# Output of a DFT surrogate for real and hypothetical materials

* Mn₄Cr₄SnGe₇ (space group Pmm2, No. 25): ML-r2SCAN+rVV10 mean linear CTE at 300 K 16.4 ×10⁻⁶ K⁻¹
* KScIn₂Br₆ (space group R3̄, No. 148): ML-HSE06 predicted band gap 3.64 eV
* WN₂ (space group Fd3̄m, No. 227), interstitial lithium (Liᵢ): ML-HSE06 (remark: further charges may be stable) charge-state transition level (+1/0) referenced to the VBM 1.42 eV
* MnNb₇VGeO₂₄ (space group Cmmm, No. 65): ML-HSE06 with spin-orbit coupling where it matters, over all directions CBM effective mass 1.02 m0
* W₃Pt/a-Al₂O₃, with 2 O/nm² at the interface: ML-r2SCAN (remark: a learned potential made the glass) unrelaxed W_sep 2.30 J m-2
* monolayer Bi₂Se₃ in contact with Ag(110): ML-r2SCAN+rVV10 unrelaxed work of adhesion 0.84 J m-2
* WS₂ (space group P6₃/mmc, No. 194), missing tungsten atom (V_W), in the growth that favours it most: ML-r2SCAN+rVV10 with HSE06 band edges (remark: further charges may be stable) ΔH_f (E_F = E_VBM + E_g/2) 3.86 eV
* K2LiGaAs2 (space group Ibam): ML-r2SCANh static k value 10.8
* Zr–Nb–B–N glass (51 at.% Zr, 10 at.% Nb, 35 at.% B and 4 at.% N): ML-r2SCAN (remark: a learned potential made the glass) formation energy per atom (E_form) -0.40 eV per atom
* FePt₈ (space group I4/mmm, No. 139): ML-r2SCAN (remark: without LO-TO splitting) highest phonon wavenumber at q = 0 (without LO–TO splitting) 199 cm^-1
* Ge–As–Sb–Se glass (11 at.% Ge, 17 at.% As, 23 at.% Sb and 49 at.% Se): ML-r2SCAN (remark: a learned potential made the glass) DC dielectric constant 17.1
* AlₓGa₁₋ₓAs (x = 0.1875)/HgₓCd₁₋ₓS (x = 0.0625) heterostructure, pseudomorphic on InP(001): ML-HSE06 + SOC (remark: this method failed a lab check) barrier height for electrons going from Al₀.₁₈₇₅Ga₀.₈₁₂₅As to Hg₀.₀₆₂₅Cd₀.₉₃₇₅S -0.43 eV